Surrogate-model predictions

[surrogate r2SCAN+rVV10] film of cubic ScB12 (110) on fcc Al (110): work of separation = 2.5 J/m²
[surrogate r2SCAN+rVV10] Ibam V6Si5(011) on Fm-3m GeTe(111) (remark: this method failed a lab check: work of separation): work of separation = 1.8 J/m²
[surrogate r2SCAN+rVV10] film of La (111) on Sn-terminated Ti2SnC (0001) (211 MAX type) (remark: this method has passed no lab check, and failed one on pairs that react): work of separation = 2.7 J/m²
[surrogate r2SCAN+rVV10] Im-3m Cs(110) on Pnma Ir2Si(010): work of separation = 1.3 J/m²
[surrogate r2SCAN+rVV10] film of cubic FeNi3 (100) on orthorhombic Co2Si (101): work of separation = 4.8 J/m²
[surrogate r2SCAN+rVV10] film of hexagonal NiAs (10-10) on Mn5Si3-type Y5Si3 (10-10): work of separation = 2.9 J/m²
[surrogate r2SCAN+rVV10] film of fluorite-type PtIn2 (111) on hexagonal FeSn (10-10): work of separation = 1.5 J/m²
[surrogate r2SCAN+rVV10] film of fcc Cu (110) on tetragonal BaS3 (100) (remark: this method failed a lab check: work of separation): work of separation = 2 J/m²
[surrogate r2SCAN+rVV10] film of AuCu3-type TmIn3 (100) on tetragonal BPO4 (100) (remark: this method failed a lab check: work of separation): work of separation = 0.9 J/m²
[surrogate r2SCAN+rVV10] film of CrB-type TaB (010) on cubic TiW (110) [bcc (110)]: work of separation = 5.8 J/m²
[surrogate r2SCAN+rVV10] film of orthorhombic Ca3SiO (100) on cubic Na2Se (110): work of separation = 0.8 J/m²
[surrogate r2SCAN+rVV10] film of tetragonal CoPt (101) on rhombohedral NaHoS2 (10-11) (remark: this method failed a lab check: work of separation): work of separation = 1.3 J/m²
[surrogate r2SCAN+rVV10] CuAu(101) on VSi2(0001) (C40 structure) (remark: this method has passed no lab check, and failed one on pairs that react): work of separation = 2.9 J/m²
[surrogate r2SCAN+rVV10] film of fcc Cu (110) on C49 ZrSi2 (010): work of separation = 3.8 J/m²
[surrogate r2SCAN+rVV10] Pm-3m LaMg(111) on Pm-3m SmRh(110): work of separation = 2.2 J/m²
[surrogate r2SCAN+rVV10] film of trigonal Ti3O (10-10) on tetragonal MoO2 (100): work of separation = 3.4 J/m²
[surrogate r2SCAN+rVV10] film of delafossite PtCoO2 (11-20) on cubic CdTe (100) (remark: this method failed a lab check: work of separation): work of separation = 1.2 J/m²
[surrogate r2SCAN+rVV10] P63/mmc Tb(10-10) on Im-3m Mo(110): work of separation = 3.4 J/m²
[surrogate r2SCAN+rVV10] P-3m1 ZrTe2(0001) on I4/mmm In(101): work of separation = 0.5 J/m²
[surrogate r2SCAN+rVV10] film of orthorhombic Mo2C (010) on trigonal ZrTe2 (0001): work of separation = 1.6 J/m²
[surrogate r2SCAN+rVV10] film of hexagonal TiSe (10-10) on fcc Rh (100): work of separation = 3.4 J/m²
[surrogate r2SCAN+rVV10] film of orthorhombic Cu2SnTe3 (010) on tetragonal Th2N2Te (103) (remark: this method failed a lab check: work of separation): work of separation = 0.7 J/m²
[surrogate r2SCAN+rVV10] film of hexagonal NbSi2 (10-10) on hexagonal MgB2 (0001): work of separation = 4.1 J/m²
[surrogate r2SCAN+rVV10] film of tetragonal Ir3Si (001) on hexagonal Zn (0001): work of separation = 3.7 J/m²